cubic KBr (110) on a monoclinic Y₂Si₂O₇ (110) substrate by ML-r²SCAN+rVV10 (remark: this method failed a lab check) → work of separation 0.51 J/m²
tetragonal TeO₂ (100) on a cubic TiC (100) substrate by ML-r²SCAN+rVV10 (remark: this method failed a lab check) → work of separation 0.89 J/m²
F-43m TiPtGe(100) on P63/mmc BN(0001) by ML-r²SCAN+rVV10 (remark: this method failed a lab check) → work of separation 0.42 J/m²
orthorhombic SrCaGe (100) on an orthorhombic ZnSiN₂ (120) substrate by ML-r²SCAN+rVV10 (remark: this method failed a lab check) → work of separation 1.93 J/m²
R-3m MgB9N(0001) on Pm-3m KMgF3(100) by ML-r²SCAN+rVV10 (remark: this method failed a lab check) → work of separation 0.66 J/m²
cubic HfRu (110) on a cubic PtSn₂ (111) substrate by ML-r²SCAN+rVV10 (remark: this method failed a lab check) → work of separation 2.45 J/m²
cubic Fe (110) on a rhombohedral Bi₂Te₃ (0001) substrate by ML-r²SCAN+rVV10 (remark: this method failed a lab check) → work of separation 1.66 J/m²
cubic Co₂MnGa (110) on a cubic Cu₃TaS₄ (110) substrate by ML-r²SCAN+rVV10 (remark: this method failed a lab check) → work of separation 1.64 J/m²
palmierite-type Sr₃V₂O₈ (0001) on an orthorhombic RuSb₂ (101) substrate by ML-r²SCAN+rVV10 (remark: this method failed a lab check) → work of separation 0.58 J/m²
cubic NdB₆ (111) on a rhombohedral Ni₃S₂ (011̄2) substrate by ML-r²SCAN+rVV10 (remark: this method failed a lab check) → work of separation 1.76 J/m²
hexagonal Na₃Sb (101̄0) on an orthorhombic PbZrO₃ (100) substrate by ML-r²SCAN+rVV10 (remark: this method failed a lab check) → work of separation 0.89 J/m²
Fm-3m TiC(100) on P6222 NbSi2(0001) by ML-r²SCAN+rVV10 (remark: this method failed a lab check) → work of separation 3.09 J/m²